Task: estimate the ML model of the study of adsorption in HSE06+D4 (starting from r2SCAN's structures) result for the (110) surface of Cu3Ge (space group P42/n).
Answer: ΔE_ads(NH3) at the HSE06-D4 level -0.7 eV

Q: What does ML-RPBE give for a Ba2CaBi2(031) slab (space group Pnma)?
A: The E_ads of CO (RPBE) is -0.4 eV.